Surrogate-model predictions for materials that may not exist.

Y2MnGe4O12 (#67) by ML-r²SCAN+U → energy separation to the next conduction band of the same spin 1.43 eV
RaSrAc2Mo4O16 (#194) by ML-r²SCAN+U → energy separation to the next conduction band of the same spin 0.01 eV
RbCaMnBr5 (#15) by ML-r²SCAN+rVV10 → energy separation to the next conduction band of the same spin 0.18 eV
ZnNpF6 (#128) by ML-r²SCAN+U → energy separation to the next conduction band of the same spin 0.01 eV
pyrochlore Pr2Ru2O7 by ML-DFT (r2SCAN) → energy separation to the next conduction band of the same spin 0.13 eV
Rb2OsOBr5 (#107) by ML-r²SCAN+rVV10 → energy separation to the next conduction band of the same spin 0.26 eV
C14H12MnN2O6 (#14) by ML-r²SCAN+rVV10 → energy separation to the next conduction band of the same spin 0.01 eV
Te26H38N4NiO4 (#4) by ML-r²SCAN+rVV10 → energy separation to the next conduction band of the same spin 0.05 eV